Machine-learning estimates, not calculations

Sr(111) on MgB2(10−11) (aluminium diboride structure) by surrogate r2SCAN+rVV10 (remark: this method has passed no lab check, and failed one on pairs that react) => reversible work per unit area to separate the interface into two free surfaces 1.54 J/m2
NbTe2(20-1)/NbAs(001) interface by surrogate r2SCAN+rVV10 => work per unit area to separate the interface into two free surfaces 2.12 J/m2
Pd4Se(001)/Mg(0001) interface by surrogate r2SCAN+rVV10 => work per unit area to separate the interface into two free surfaces 3.35 J/m2
KYS2(0001)/Rb2PbCl6(111) interface by surrogate r2SCAN+rVV10 => work per unit area to separate the interface into two free surfaces 0.45 J/m2
HfTe5(010)/NbAu2(11-20) interface by surrogate r2SCAN+rVV10 => work per unit area to separate the interface into two free surfaces 1.1 J/m2
Hf3Te2(001)/A15 W(100) interface by surrogate r2SCAN+rVV10 => work per unit area to separate the interface into two free surfaces 1.8 J/m2
Ga(001)/AuSn(0001) interface by surrogate r2SCAN+rVV10 => work per unit area to separate the interface into two free surfaces 2.25 J/m2
NbGe2(10-11)/Pt(111) interface by surrogate r2SCAN+rVV10 => work per unit area to separate the interface into two free surfaces 3.92 J/m2